Estimated by a model fitted to DFT

YH₂(110)/ScB₂(11-20) by estimated r2SCAN+rVV10 => work per unit area to separate the interface into two free surfaces 2.91 J m-2
P6/mmm YCu5(0001) on F-43m CuI(100) by estimated r2SCAN+rVV10 (remark: this method failed a lab check: work of separation) => work per unit area to separate the interface into two free surfaces 1.08 J m-2
TiAl₃(112)/monoclinic MoO₂(100) by estimated r2SCAN+rVV10 => work per unit area to separate the interface into two free surfaces 2.41 J m-2
Ir(100)/Y₂Ge₂O₇(001) by estimated r2SCAN+rVV10 (remark: this method failed a lab check: work of separation) => work per unit area to separate the interface into two free surfaces 1.39 J m-2
V₅Si₃(100)/Ti₃AlC(100) by estimated r2SCAN+rVV10 => work per unit area to separate the interface into two free surfaces 3.92 J m-2
OsAl₂(001)/ZnSe₂(100) by estimated r2SCAN+rVV10 => work per unit area to separate the interface into two free surfaces 1.99 J m-2
MgAg(110)/Cu₃VSe₄(110) by estimated r2SCAN+rVV10 (remark: this method failed a lab check: work of separation) => work per unit area to separate the interface into two free surfaces 1.06 J m-2
ScPd₃(111)/Rb₂S₅(001) by estimated r2SCAN+rVV10 (remark: this method failed a lab check: work of separation) => work per unit area to separate the interface into two free surfaces 1.54 J m-2
Pm-3m NbRh3(111) on Pm-3m ErMg(111) by estimated r2SCAN+rVV10 => work per unit area to separate the interface into two free surfaces 3.79 J m-2
Fm-3m ScB12(110) on Pm-3m BaSnO3(110) by estimated r2SCAN+rVV10 (remark: this method failed a lab check: work of separation) => work per unit area to separate the interface into two free surfaces 3.21 J m-2
R-3m Ti8C5(01-12) on I-42d CuAlTe2(110) by estimated r2SCAN+rVV10 (remark: this method failed a lab check: work of separation) => work per unit area to separate the interface into two free surfaces 1.79 J m-2
Ta(100)/VNi₃(112) by estimated r2SCAN+rVV10 => work per unit area to separate the interface into two free surfaces 4.64 J m-2
NdMg₂(110)/Na(110) by estimated r2SCAN+rVV10 => work per unit area to separate the interface into two free surfaces 0.91 J m-2
TaSi₂(10-11)/LiPd(10-11) by estimated r2SCAN+rVV10 => work per unit area to separate the interface into two free surfaces 3.09 J m-2
TaTe₄(110)/Sc₂Se₃(001) by estimated r2SCAN+rVV10 (remark: this method failed a lab check: work of separation) => work per unit area to separate the interface into two free surfaces 0.27 J m-2
Nb₂AlC(0001)/CoGe₂(110) by estimated r2SCAN+rVV10 => work per unit area to separate the interface into two free surfaces 4.24 J m-2
ZrNi₃(0001)/Pd₁₃Te₃(111) by estimated r2SCAN+rVV10 => work per unit area to separate the interface into two free surfaces 3.57 J m-2
Ti₂C(110)/CoAl(110) by estimated r2SCAN+rVV10 => work per unit area to separate the interface into two free surfaces 3.47 J m-2
RbBr(100)/BiOCl(001) by estimated r2SCAN+rVV10 => work per unit area to separate the interface into two free surfaces 0.17 J m-2
HfMo₂(110)/InTe(110) by estimated r2SCAN+rVV10 => work per unit area to separate the interface into two free surfaces 2.81 J m-2
Rh(110)/CuAu(101) by estimated r2SCAN+rVV10 => work per unit area to separate the interface into two free surfaces 3.33 J m-2
ZrTe₃(001)/NiAs(10-10) by estimated r2SCAN+rVV10 => work per unit area to separate the interface into two free surfaces 0.43 J m-2
α-W(100)/TaN(11-20) [P-62m] by estimated r2SCAN+rVV10 => work per unit area to separate the interface into two free surfaces 4.28 J m-2
I4/mmm TiAl3(001) on I4/m XeIF7(001) by estimated r2SCAN+rVV10 (remark: this method failed a lab check: work of separation) => work per unit area to separate the interface into two free surfaces 3.82 J m-2
RuO₂(110)/Lu₂Ti₂O₇(100) by estimated r2SCAN+rVV10 (remark: this method failed a lab check: work of separation) => work per unit area to separate the interface into two free surfaces 1.22 J m-2
WB(001)/HoHg(100) by estimated r2SCAN+rVV10 => work per unit area to separate the interface into two free surfaces 3.46 J m-2
Ag₃PO₄(110)/Sc₂Te₃(001) by estimated r2SCAN+rVV10 => work per unit area to separate the interface into two free surfaces 1.18 J m-2
R-3m Y2C(10-14) on P-6m2 WC(10-10) by estimated r2SCAN+rVV10 => work per unit area to separate the interface into two free surfaces 3.14 J m-2
WB(110) (α-MoB type) covered by Pt(001) by estimated r2SCAN+rVV10 (remark: this method has passed no lab check, and failed one on pairs that react) => reversible work per unit area to separate the interface into two free surfaces 4.39 J m-2
Th(100)/BaTe₂(101) by estimated r2SCAN+rVV10 (remark: this method failed a lab check: work of separation) => work per unit area to separate the interface into two free surfaces 2.35 J m-2
P4/mbm Hf3Si2(110) on P63/mmc WS2(0001) by estimated r2SCAN+rVV10 (remark: this method failed a lab check: work of separation) => work per unit area to separate the interface into two free surfaces 1.58 J m-2
HfPdSn(100)/SnTe(100) by estimated r2SCAN+rVV10 => work per unit area to separate the interface into two free surfaces 1.85 J m-2